# Neural-network predictions for real and hypothetical materials (not calculations)

Compound, Space group, Case, Functional, Remark, Result
(100)-oriented AgDyS2 surface, I41md, from the bulk band edges, ML-r²SCAN, 4f levels left out, valence band maximum below the vacuum level 4.9 eV
ordered VSe0.5S0.5, P63/mmc, "Va_V^{×}, V-rich limit", ML-r²SCAN, -, defect formation energy 1.0 eV
a-Se76Hf20Nb4, -, -, ML-r2SCAN+rVV10, a learned potential made the glass, Young's modulus E 28 GPa
Sn2Li2S3, P-1, absolute temperature 300 K, ML-r2SCAN+rVV10, -, lattice thermal conductivity κ_pure of isotopically pure material 1.3 W/(m K)
amorphous SiO2/La2O3-doped ZrO2 (16 mol% SiO2 and 7 mol% La2O3), -, -, ML-r2SCAN with HSE06's shift, a learned potential made the glass; this method failed a lab check, predicted Tauc bandgap Eg 5.3 eV
CoSb2O6, P42/mnm, "Co–Sb antisite pair, charge: 0", ML-r2SCAN+U, -, ΔE for site exchange of a nearby atom pair 2.4 eV
Ti3Ba2O8, C2/c, -, ML-r2SCAN+U and HSE06, -, static relative permittivity 28
Si2N2O(010) with a Ta(110) overlayer, -, -, ML-r2SCAN+rVV10 with HSE06 band edges, -, Schottky barrier to the conduction band 3.7 eV
Ga2Pd4HfLi, R-3m, "Vac_Ga^{×}, Ga-rich limit", ML-r²SCAN, -, defect formation energy 2.1 eV
Mg3CdHg2S6, I-42d, -, "ML-r2SCAN, quasi-harmonic to first order", -, average linear CTE at 300 K (r2SCAN) 5 10⁻⁶/K
K2SbF5, P21/c, -, ML-HSE06, -, predicted bandgap energy 6.0 eV
Tc2Sc3ZrN, R-3m, -, ML-HSE06, -, predicted bandgap energy 0.0 eV
LaTlTe2, R-3m, -, ML-r2SCAN and r2SCAN+rVV10, -, static relative permittivity 19
amorphous Si91Mg9 oxynitride with 9% N, -, -, ML-r²SCAN, a learned potential made the glass, predicted Eg (with band tails) 4.2 eV
(0001)-oriented Ni3SiO6 surface, R3, -, ML-r2SCAN+U, -, E_surf 1.2 J m⁻²
amorphous Ta oxynitride with 29% N, -, -, ML-r²SCAN, a learned potential made the glass, predicted Eg (with band tails) 2.5 eV
tetragonal ZrO2(001) covered by rhombohedral NaTlO2(10-14), -, -, ML-r2SCAN+rVV10, this method failed a lab check, work of separation per unit area 1.1 J m⁻²
NaTa0.5Sb0.5O3–BaZr0.75Sn0.25O3 heterointerface on a (001) PbHf0.75Sn0.25O3 substrate, -, -, an ML model of a dielectric-dependent hybrid + SOC, this method failed a lab check, valence band offset of NaTa0.5Sb0.5O3 with respect to BaZr0.75Sn0.25O3 0.1 eV
Re/Ge(110) Schottky junction, -, -, ML-r2SCAN with HSE06 band edges, this method failed a lab check, Schottky barrier to the conduction band 0.5 eV
I4/mcm CuAl2(101) on I-42d ZnSnP2(110), -, -, ML-r2SCAN+rVV10, this method failed a lab check, work of separation per unit area 1.5 J m⁻²
Bi2Mg2Ca, P-3m1, Te_Bi, ML-HSE06, further charges may be stable, donor level (+/0) above Ev 1.1 eV
TiB/InP(110) Schottky junction, -, -, ML-r2SCAN with HSE06 band edges, this method failed a lab check, Schottky barrier to the conduction band 0.3 eV
Na4Zr2Si3O12, R-3c, -, ML-HSE06, -, ion-clamped dielectric constant 2.8
MoOSeCl7, P-1, -, ML-r2SCAN+U, -, CBM effective mass 13 m₀